{"compound": "AsZn2GeSi", "space_group": "I4mm", "method": "ML-r2SCAN meta-GGA", "bulk resistivity × electron mean free path [×10⁻¹⁶ Ω m²]": 19}
{"compound": "RuMnTi2", "space_group": "P4/mmm", "method": "ML-r2SCAN meta-GGA", "bulk resistivity × electron mean free path [×10⁻¹⁶ Ω m²]": 12}
{"compound": "InIrY", "space_group": "I41md", "method": "ML-r2SCAN+rVV10", "bulk resistivity × electron mean free path [×10⁻¹⁶ Ω m²]": 20}
{"compound": "TiWMn6", "space_group": "Pmm2", "method": "ML-r2SCAN meta-GGA", "bulk resistivity × electron mean free path [×10⁻¹⁶ Ω m²]": 22}
{"compound": "Mn3Ce6TeS2", "space_group": "P-1", "method": "ML-r2SCAN meta-GGA", "bulk resistivity × electron mean free path [×10⁻¹⁶ Ω m²]": 48}
{"compound": "Ca2LaGe4", "space_group": "Immm", "method": "ML-r2SCAN meta-GGA", "bulk resistivity × electron mean free path [×10⁻¹⁶ Ω m²]": 22}
{"compound": "ZnGa6O12", "space_group": "R-3", "method": "ML-r2SCAN meta-GGA", "bulk resistivity × electron mean free path [×10⁻¹⁶ Ω m²]": 60}
{"compound": "Sn3Cu2La2", "space_group": "Cmcm", "method": "ML-r2SCAN meta-GGA", "bulk resistivity × electron mean free path [×10⁻¹⁶ Ω m²]": 48}
{"compound": "Zr2Ni3Al9", "space_group": "C2/c", "method": "ML-r2SCAN meta-GGA", "bulk resistivity × electron mean free path [×10⁻¹⁶ Ω m²]": 29}
{"compound": "AgLaCa2", "space_group": "P4mm", "method": "ML-r2SCAN meta-GGA", "bulk resistivity × electron mean free path [×10⁻¹⁶ Ω m²]": 30}
{"compound": "Cs3PdPb4", "space_group": "Pm-3m", "method": "ML-r2SCAN meta-GGA", "bulk resistivity × electron mean free path [×10⁻¹⁶ Ω m²]": 45}
{"compound": "Sr2Au4AlGe3", "space_group": "P21/c", "method": "ML-r2SCAN meta-GGA", "bulk resistivity × electron mean free path [×10⁻¹⁶ Ω m²]": 16}
{"compound": "YTiIr2Ga4", "space_group": "Amm2", "method": "ML-r2SCAN meta-GGA", "bulk resistivity × electron mean free path [×10⁻¹⁶ Ω m²]": 15}
{"compound": "GaSc3", "space_group": "I4/mmm", "method": "ML-r2SCAN meta-GGA", "bulk resistivity × electron mean free path [×10⁻¹⁶ Ω m²]": 22}
{"compound": "Cr", "space_group": "Pm-3n", "method": "ML-r2SCAN meta-GGA", "bulk resistivity × electron mean free path [×10⁻¹⁶ Ω m²]": 14}
{"compound": "In5RhY", "space_group": "P4/mmm", "method": "ML-r2SCAN meta-GGA", "bulk resistivity × electron mean free path [×10⁻¹⁶ Ω m²]": 18}
{"compound": "AgPt3Pd2", "space_group": "P-3m1", "method": "ML-r2SCAN meta-GGA", "bulk resistivity × electron mean free path [×10⁻¹⁶ Ω m²]": 7}
{"compound": "TiZr12HfSb2As2", "space_group": "P-42m", "method": "ML-r2SCAN meta-GGA", "bulk resistivity × electron mean free path [×10⁻¹⁶ Ω m²]": 23}
{"compound": "Sn3Sc10Te3", "space_group": "P-6m2", "method": "ML-r2SCAN meta-GGA", "bulk resistivity × electron mean free path [×10⁻¹⁶ Ω m²]": 37}
{"compound": "PdRh5Y6", "space_group": "Cmmm", "method": "ML-r2SCAN meta-GGA", "bulk resistivity × electron mean free path [×10⁻¹⁶ Ω m²]": 16}
{"compound": "InSn3", "space_group": "P21/m", "method": "ML-r2SCAN meta-GGA", "bulk resistivity × electron mean free path [×10⁻¹⁶ Ω m²]": 13}
{"compound": "AgPd4Mn3", "space_group": "Pmmm", "method": "ML-r2SCAN meta-GGA", "bulk resistivity × electron mean free path [×10⁻¹⁶ Ω m²]": 23}
{"compound": "CdPtY4", "space_group": "F-43m", "method": "ML-r2SCAN meta-GGA", "bulk resistivity × electron mean free path [×10⁻¹⁶ Ω m²]": 38}
{"compound": "CrGaSb4Te4S", "space_group": "F-43m", "method": "ML-r2SCAN+rVV10", "bulk resistivity × electron mean free path [×10⁻¹⁶ Ω m²]": 217}
{"compound": "In2IrMg6", "space_group": "P-62m", "method": "ML-r2SCAN meta-GGA", "bulk resistivity × electron mean free path [×10⁻¹⁶ Ω m²]": 17}
{"compound": "CuNi6Cr", "space_group": "P4/mmm", "method": "ML-r2SCAN meta-GGA", "bulk resistivity × electron mean free path [×10⁻¹⁶ Ω m²]": 11}
{"compound": "Ir2Pd9Co", "space_group": "P4/mmm", "method": "ML-r2SCAN meta-GGA", "bulk resistivity × electron mean free path [×10⁻¹⁶ Ω m²]": 10}
{"compound": "Tc12Ge8AsP3", "space_group": "P2/m", "method": "ML-r2SCAN+rVV10", "bulk resistivity × electron mean free path [×10⁻¹⁶ Ω m²]": 17}
{"compound": "Ga5Pd6Mn", "space_group": "Cmmm", "method": "ML-r2SCAN meta-GGA", "bulk resistivity × electron mean free path [×10⁻¹⁶ Ω m²]": 11}
{"compound": "CaCo3B2", "space_group": "P6422", "method": "ML-r2SCAN meta-GGA", "bulk resistivity × electron mean free path [×10⁻¹⁶ Ω m²]": 34}
{"compound": "SnGaBa2O6", "space_group": "Fm-3m", "method": "ML-r2SCAN+U", "bulk resistivity × electron mean free path [×10⁻¹⁶ Ω m²]": 28}
{"compound": "Ni5SbSe2", "space_group": "I4/mmm", "method": "ML-r2SCAN+rVV10", "bulk resistivity × electron mean free path [×10⁻¹⁶ Ω m²]": 15}